ordered Al0.5Ga1.5Si2O7 (Fdd2) by ML-hybrid DFT (HSE06) -> predicted band gap 5.9 eV